Bi2F7 [P21/m], (101) surface, from the bulk band edges by ML-DFT-HSE06 -> ionization potential (IP) 9.5 eV
PbLa2O5 [Pnma], (210) surface, from the bulk band edges by ML-DFT-HSE06 -> ionization potential (IP) 6.6 eV
MgNi(CO$_3$)$_2$ [R-3], (11-20) surface, from the bulk band edges by ML-DFT-HSE06 -> ionization potential (IP) 8.5 eV
HBF4 [Pnma], (100) surface, from the bulk band edges by ML-DFT-r2SCAN -> ionization potential (IP) 10.5 eV
Rb$_2$SnI$_6$ (rubidium hexaiodostannate) [Fm-3m], (211) surface, from the bulk band edges by ML-DFT-HSE06 -> ionization potential (IP) 6.4 eV
lithium nickel fluoride (Li$_6$NiF$_8$) [P-3m1], (11-20) surface, from the bulk band edges by ML-DFT-HSE06 -> ionization potential (IP) 8.1 eV
Be2Ti3O8 [C2/m], (31-1) surface, from the bulk band edges by ML-DFT-HSE06 -> ionization potential (IP) 8.3 eV
potassium barium uranium oxide (K$_4$BaU$_3$O$_{12}$) [Im-3m], (100) surface, from the bulk band edges by ML-DFT-HSE06 -> ionization potential (IP) 4.9 eV
K$_2$GeO$_3$ (potassium metagermanate) [C2/m], (10-1) surface, from the bulk band edges by ML-DFT-r2SCAN -> ionization potential (IP) 4.9 eV
NaO$_2$ (sodium superoxide) [Pnnm], (101) surface, from the bulk band edges by ML-DFT-r2SCAN -> ionization potential (IP) 4.4 eV
SrGeSe$_3$ [C2/m], (100) surface, from the bulk band edges by ML-DFT-HSE06 -> ionization potential (IP) 6.1 eV
CsNaMoO4·2H2O [P212121], (100) surface, from the bulk band edges by ML-DFT-r2SCAN -> ionization potential (IP) 6.8 eV
Tl$_6$Ge$_2$O$_7$ [P-3], (0001) surface, from the bulk band edges by ML-DFT-r2SCAN -> ionization potential (IP) 4.8 eV
yttrium indium silver sulfide (Y$_3$In$_2$Ag$_3$S$_9$) [Pbam], (130) surface, from the bulk band edges by ML-DFT-r2SCAN -> ionization potential (IP) 5.7 eV
TiO$_2$ (titania) [P2$_1$/c], (010) surface, from the bulk band edges by ML-DFT-r2SCAN -> ionization potential (IP) 8.0 eV
Rb$_3$Na$_{14}$Mg$_2$TlS$_{12}$ [P2$_1$/c], (100) surface, from the bulk band edges by ML-DFT-HSE06 -> ionization potential (IP) 4.4 eV
BaB$_2$O$_4$ (barium borate) [Pccn], (010) surface, from the bulk band edges by ML-DFT-HSE06 -> ionization potential (IP) 7.1 eV
W$_2$Si$_3$O$_{12}$ [R-3c], (0001) surface, from the bulk band edges by ML-r2SCAN+rVV10 -> ionization potential (IP) 9.4 eV
cesium yttrium magnesium selenide (CsYMgSe$_3$) [Cmcm], (130) surface, from the bulk band edges by ML-DFT-HSE06 -> ionization potential (IP) 5.3 eV
CsSeS [C2/c], (11-1) surface, from the bulk band edges by ML-DFT-HSE06 -> ionization potential (IP) 4.5 eV
cesium praseodymium sulfide (CsPrS$_2$) [R-3m], (0001) surface, from the bulk band edges by ML-DFT-HSE06 (remark: 4f levels left out) -> ionization potential (IP) 2.4 eV
ScWN3 [P21/m], (10-1) surface, from the bulk band edges by ML-DFT-r2SCAN -> ionization potential (IP) 5.6 eV
nickel gallium selenide (NiGa$_2$Se$_4$) [P-3m1], (0001) surface, from the bulk band edges by ML-DFT-HSE06 -> ionization potential (IP) 5.1 eV
yttrium scandium indium selenide (YSc$_2$In$_3$Se$_6$) [C2/m], (10-1) surface, from the bulk band edges by ML-r2SCAN+rVV10 -> ionization potential (IP) 3.7 eV